compound; space group; method; hole mass [m₀]
Ca7CdO8; Fm-3m; ML-DFT-r2SCAN; 1.87
CrO6SbZn2; P2_1/m, monoclinic; ML-r2SCAN+U; 5.0
H29C23N5O5; C2/m, monoclinic; ML-r2SCAN+rVV10; 9.9
C3H10NBr; P2_1/m, monoclinic; ML-r2SCAN+rVV10; 5.6
Be7MgTe8; Cmc2_1, orthorhombic; ML-r2SCAN+rVV10; 0.57
CuF6HgZn; P-31c, trigonal; ML-r2SCAN+U; 7.7
C10H8AgN3Se2; P2/c, monoclinic; ML-r2SCAN+rVV10; 3.9
C24H38N8O8; P-1; ML-r2SCAN+rVV10; 13.1